Estimates, from a fitted model

# ML-estimated Poissons ratio
P21/c RbCo3H12C2 = 0.27
intermetallic NbCoPt = 0.30
Y2BaAl2O7 (yttrium barium aluminum oxide) = 0.25